K2Ag2SnS4 [Fddd] by ML-r2SCAN meta-GGA => stiffness matrix element C12 17 GPa